Approximate values from a learned model (not simulated directly)

BiNi2ScO6 (Cmm2) by ML-r2SCAN+U and HSE06 => electronic permittivity 5.1